ML-r²SCAN with HSE06 band edges gives the Zr$_{3}$Ir–Si(111) interface, with segregated S (remark: this method failed a lab check) an n-type barrier height of 0.4 eV.

ML-r²SCAN with HSE06 band edges gives CuS2 on CdTe(001) (remark: this method failed a lab check) an n-type barrier height of 0.6 eV.

ML-r²SCAN with HSE06 band edges predicts that the Ti$_{2}$Pd–Si(110) interface (remark: this method failed a lab check) has an n-type barrier height of 0.3 eV.

ML-r²SCAN with HSE06 band edges predicts that the TiH$_{2}$–InP(100) interface (remark: this method failed a lab check) has an n-type barrier height of 0.2 eV.

ML-r²SCAN with HSE06 band edges predicts that the WN–Si(111) interface (remark: this method failed a lab check) has an n-type barrier height of 0.3 eV.

ML-r²SCAN with HSE06 band edges gives RuB2 on diamond(111) (remark: this method failed a lab check) an n-type barrier height of 4.6 eV.

ML-r²SCAN with HSE06 band edges gives HfMo2 on SiGe(110) (remark: this method failed a lab check) an n-type barrier height of 0.5 eV.

ML-r²SCAN with HSE06 band edges predicts that ScRh on InP(001) (remark: this method failed a lab check) has an n-type barrier height of 0.2 eV.

ML-r²SCAN with HSE06 band edges gives the PtCoO$_{2}$–AlGaAs$_{2}$(110) interface (remark: this method failed a lab check) an n-type barrier height of 1.0 eV.

ML-r²SCAN with HSE06 band edges predicts that the CrB–AlGaN$_{2}$(0001) interface (remark: this method failed a lab check) has an n-type barrier height of 1.8 eV.

ML-r²SCAN with HSE06 band edges predicts that the ScNiGa$_{2}$–AlN(000$\bar{1}$) interface (remark: this method failed a lab check) has an n-type barrier height of 2.0 eV.

ML-r²SCAN with HSE06 band edges gives the CaAl$_{2}$–AlN(0001) interface (remark: this method failed a lab check) an n-type barrier height of 2.5 eV.

ML-r²SCAN with HSE06 band edges gives the PdTe–AlGaN$_{2}$(10$\bar{1}$0) interface (remark: this method failed a lab check) an n-type barrier height of 2.2 eV.

ML-r²SCAN with HSE06 band edges gives the TiCu$_{2}$Al–AlGaSb$_{2}$(110) interface (remark: this method failed a lab check) an n-type barrier height of 0.3 eV.

ML-r²SCAN with HSE06 band edges gives the ZrBi–ZnTe(001) interface (remark: this method failed a lab check) an n-type barrier height of 1.0 eV.

ML-r²SCAN with HSE06 band edges gives the YZn$_{3}$–Si(110) interface, with segregated Au (remark: this method failed a lab check) an n-type barrier height of 0.4 eV.

ML-r²SCAN with HSE06 band edges predicts that the Ca$_{3}$Au–Si(111) interface (remark: this method failed a lab check) has an n-type barrier height of 0.4 eV.

ML-r²SCAN with HSE06 band edges gives the MoAl$_{5}$–Si(111) interface (remark: this method failed a lab check) an n-type barrier height of 0.5 eV.

ML-r²SCAN with HSE06 band edges gives RuZn3 on InAlAs2(001) (remark: this method failed a lab check) an n-type barrier height of 0.5 eV.

ML-r²SCAN with HSE06 band edges gives ZrTe3 on AlSb(001) (remark: this method failed a lab check) an n-type barrier height of 1.0 eV.

ML-r²SCAN with HSE06 band edges predicts that NiAs on c-BN(001) (remark: this method failed a lab check) has an n-type barrier height of 3.3 eV.

ML-r²SCAN with HSE06 band edges predicts that the AgZn–ZnO(10$\bar{1}$0) interface (remark: this method failed a lab check) has an n-type barrier height of 0.1 eV.

ML-r²SCAN with HSE06 band edges gives NiBi2 on AlGaSb2(110) (remark: this method failed a lab check) an n-type barrier height of 0.5 eV.

ML-r²SCAN with HSE06 band edges predicts that the Ag$_{3}$Sn–F-terminated diamond(110) interface (remark: this method failed a lab check) has an n-type barrier height of 0.7 eV.

ML-r²SCAN with HSE06 band edges predicts that the MgB$_{2}$–diamond(110) interface (remark: this method failed a lab check) has an n-type barrier height of 4.4 eV.

ML-r²SCAN with HSE06 band edges predicts that the La$_{5}$Si$_{3}$–GaAs(100) interface (remark: this method failed a lab check) has an n-type barrier height of 0.3 eV.

ML-r²SCAN with HSE06 band edges predicts that the TiCr$_{2}$–ZnO(10$\bar{1}$0) interface (remark: this method failed a lab check) has an n-type barrier height of -0.1 eV.

ML-r²SCAN with HSE06 band edges predicts that YPd3 on AlGaN2(0001) (remark: this method failed a lab check) has an n-type barrier height of 1.9 eV.

ML-r²SCAN with HSE06 band edges predicts that the MgAu–4H-SiC(000$\bar{1}$) interface (remark: this method failed a lab check) has an n-type barrier height of 2.0 eV.

ML-r²SCAN with HSE06 band edges gives the Nb$_{3}$In–F-terminated diamond(110) interface (remark: this method failed a lab check) an n-type barrier height of 0.7 eV.

ML-r²SCAN with HSE06 band edges gives the V$_{3}$Pd–β-Ga$_{2}$O$_{3}$(001) interface (remark: this method failed a lab check) an n-type barrier height of 0.0 eV.

ML-r²SCAN with HSE06 band edges predicts that the Ti$_{2}$N–BP(110) interface (remark: this method failed a lab check) has an n-type barrier height of 1.4 eV.